{"formula": "Ta3SBr4Cl3", "sg": "P3m1", "xc": "ML-hybrid DFT (HSE06)", "predicted least direct gap [eV]": 1.69}
{"formula": "SrAlGeO3(BO3)", "sg": "R-3", "xc": "ML-hybrid DFT (HSE06)", "predicted least direct gap [eV]": 6.49}
{"formula": "Be4SrCN2", "sg": "R-3m", "xc": "ML-DFT (r2SCAN)", "predicted least direct gap [eV]": 1.74}
{"formula": "GaCd7Cs7C21Se21N22", "sg": "P-1", "xc": "ML-DFT (r2SCAN)", "predicted least direct gap [eV]": 3.16}